ML estimates for materials that may not exist

[ML-DFT (r2SCAN)] Ge₆O₃W (space group P6₃/mmc, #194): formation energy per atom = -0.73 eV atom⁻¹